Estimates from a network trained on simulations (not simulated directly):

- Ca3Sn2O5S2 (I4/mmm): ML-hybrid DFT (HSE06) estimated E_g 2.28 eV
- Tl8Bi7SbBr32 (Ibca): ML-DFT (r2SCAN) bulk elastic modulus 13.2 GPa
- Ba3BN3 (P63/m): ML-hybrid DFT (HSE06) estimated E_g 1.24 eV
- SiSn2Co4 (P42/mbc), Al on Si's site: ML-r²SCAN with HSE06 band edges (remark: further charges may be stable) (0/-) CTL above the VBM 0.11 eV
- Zr5O2N5 (Cm), zirconium vacancy (Vac_Zr) diffusion, path: the easiest: ML-r²SCAN on a learned potential's paths activation barrier for hopping 2.59 eV
- amorphous Al39As11Te50: ML-DFT (r2SCAN) (remark: a learned potential made the glass) static dielectric constant ε_0 13.1
- glassy Y0.5Si0.44Sr0.06O1.336N0.236: an ML model of a learned potential mass density 4.13 g/cc
- glassy (Ga2O3)0.517(Al2O3)0.164(GeO2)0.276(In2O3)0.043: ML-DFT (r2SCAN) (remark: a learned potential made the glass) static dielectric constant ε_0 10.5